Rough figures, taken from calculations and perturbed at random

- silicon, zinc atom occupying a silicon site paired with interstitial fluorine: approximate HSE06 fixed-charge binding energy for Zn_Si(-2) + F_i(+1) → Zn_Si–F_i(-1) 1.5 eV
- zinc-blende GaAs (space group F-43m), As monovacancy directly beside B substituting for Ga: approximate HSE06 (remark: B_Ga–v_As can rearrange into a lower defect; v_As can rearrange into a lower defect) binding energy with the Fermi level at the valence band's top 0.36 eV
- wurtzite AlN (space group P63mc), complex of sulfur in place of one nitrogen atom and a V_Al vacancy: approximate HSE06 (remark: S_N–v_Al can rearrange into a lower defect; v_Al can rearrange into a lower defect) charge-conserving binding energy for S_N(+1) + v_Al(-2) → S_N–v_Al(-1) 3.47 eV
- monoclinic HfO2, Zr_Hf substitution next to a Hf vacancy: approximate HSE06 (remark: Zr_Hf–v_Hf(-4) may not be converged; v_Hf(-4) may not be converged) pair binding energy for a Fermi level at mid-gap 0.46 eV
- h-BN (space group P63/mmc), O on N's site next to interstitial H: approximate HSE06 (remark: O_N–H_i(+2) is lower with its parts further apart) binding energy (positive if they attract) (O_N(+1) + H_i(+1) → O_N–H_i(+2)) -3.17 eV
- 4H-SiC, P atom occupying a C site paired with interstitial H: approximate HSE06 binding energy of the pair in charge state +2 -0.24 eV
- α-Al2O3 (space group R-3c), one Ti atom in place of a host Al atom immediately neighbouring one Ge atom in place of a host Al atom: approximate HSE06 (remark: some electrons of Ge_Al(-3) may be the host's own) binding energy when E_F lies at the conduction band's bottom -0.31 eV
- germanium, complex of As in place of one Ge atom and a H atom at an interstitial site: approximate HSE06 charge-neutral pair binding energy 1.76 eV
- cubic GaP, first-neighbour pair formed by one Te atom in place of a host P atom and an extra H atom between lattice sites: approximate HSE06 (remark: Te_P–H_i(+2) is lower with its parts further apart) pair binding energy for a Fermi level at the valence band's top -0.56 eV
- β-Ga2O3 (space group C2/m), complex of Ca at a Ga site and an In atom occupying a Ga site: approximate HSE06 binding energy for E_F pinned at the conduction band's bottom 0.21 eV
- α-quartz SiO2, 1NN complex of a vacant Si site with the S_O substitutional defect: approximate HSE06 binding energy of the neutral pair 6.4 eV
- bixbyite In2O3, Sn on In's site next to interstitial F: approximate HSE06 (remark: F_i can rearrange into a lower defect) binding energy (Fermi level at the conduction band's bottom) 0.23 eV
- bixbyite Y2O3, Al on Y's site next to Hf on Y's site: approximate HSE06 energy gain upon Al_Y(-1) + Hf_Y(0) → Al_Y–Hf_Y(-1) 0.37 eV
- Hf0.5Zr0.5O2 in hafnia's polar orthorhombic form, with Hf and Zr in alternate (001) planes, complex of an Al atom occupying a Hf site and Sr at a Hf site: approximate HSE06 pair binding energy (Al_Hf(-1) + Sr_Hf(-2) → Al_Hf–Sr_Hf(-3)) 0.36 eV
- diamond, V_C vacancy beside a Mg_C substitution: approximate HSE06 energy lowering upon pairing, Mg_C(+1) + v_C(0) → Mg_C–v_C(+1) 8.11 eV
- crystalline InGaZnO4, with Ga and Zn ordered in rows, Li on Zn's site next to W on In's site: approximate HSE06 neutral complex dissociation energy 2.85 eV